body-centered cubic gallium in Im-3m, isolated Sn impurity by ML-r2SCAN -> heat of solution from its element 0.73 eV
tetragonal KAgO(110) with an orthorhombic CaTiO3(010) overlayer by ML-r²SCAN+rVV10 with HSE06 band edges -> valence offset (film less substrate) -0.01 eV
Mo(110) on SrF2(111) (fluorite structure) by ML-r²SCAN+rVV10 (remark: this method failed a lab check) -> work of separation 0.58 J/m²
Cu(001) bonded to YF3(111) by ML-r²SCAN+rVV10 with HSE06 band edges -> electron barrier 4.02 eV
MoLa on amorphous Al2O3 by ML-r2SCAN (remark: a learned potential made the glass) -> unrelaxed work of separation 2.59 J/m²
Co3Ca gate electrode on Al2O3 by ML-r2SCAN (remark: a learned potential made the glass; this method failed a lab check) -> effective work function 3.34 eV
RaBa3O4 in P-62c by ML-r2SCAN -> hole mass 1.56 m_e
Cs3KBi2O5 in Cm by ML-r²SCAN+rVV10 -> shear modulus 10.1 GPa
interface of KNbO3 with SrHfO3 on SrHfO3(001) by an ML model of a dielectric-dependent hybrid with spin–orbit coupling (remark: this method failed a lab check) -> hole barrier from the first layer into the second 0.74 eV
(11-2)-oriented V2CoGe surface in P2_1/m by ML-PBEsol -> work function 4.68 eV
melt-quenched amorphous Y0.44Ti0.32Si0.15Ta0.09O1.82 by ML-r2SCAN (remark: a learned potential made the glass) -> predicted gap with tail states 3.42 eV
interface of InxAl1−xSb (x = 0.0625) with ZnxMg1−xSe (x = 0.625) on InAs(001) by ML-HSE06 with spin–orbit coupling (remark: this method failed a lab check) -> electron barrier from the first layer into the second -0.64 eV